Estimates from a network trained on simulations for possibly hypothetical materials:

ML-r²SCAN+rVV10 with HSE06 band edges predicts that bismuth replacing germanium in Ag2BaGeSe4 [I222] (in the growth that favours it most) (remark: further charges may be stable) has a formation energy at the VBM for charge state -1 of 1.05 eV.
ML-r²SCAN with HSE06 band edges predicts that Sb on Te's site in Ba2P2TeO9 [P-1] (in the growth that favours it most) (remark: further charges may be stable) has a formation energy at the VBM for charge state -1 of 2.75 eV.
ML-r²SCAN with HSE06 band edges gives aluminum replacing silicon in SiS2 [I-42d] (in the growth that favours it most) (remark: further charges may be stable) a formation energy at the VBM for charge state -1 of 2.13 eV.
ML-r²SCAN with HSE06 band edges predicts that Li on Nb's site in Li6TaNbSe8 [F-43m] (in the growth that favours it most) (remark: further charges may be stable) has a formation energy at the VBM for charge state -1 of 3.70 eV.
ML-r²SCAN with HSE06 band edges gives Mn on Y's site in Y2Se3 [Cc] (in the growth that favours it most) (remark: further charges may be stable) a formation energy at the VBM for charge state -1 of 1.52 eV.
ML-r²SCAN with HSE06 band edges gives aluminum replacing antimony in Ag5SbS4 [Immm] (in the growth that favours it most) (remark: further charges may be stable) a formation energy at the VBM for charge state -1 of 1.68 eV.
ML-r²SCAN+rVV10 with HSE06 band edges gives C on P's site in CaPTe3 [P21/c] (in the growth that favours it most) (remark: further charges may be stable) a formation energy at the VBM for charge state -1 of 3.07 eV.
ML-r²SCAN+rVV10 with HSE06 band edges gives magnesium replacing gallium in Al2GaSb3 [Cc] (in the growth that favours it most) (remark: further charges may be stable) a formation energy at the VBM for charge state -1 of 0.97 eV.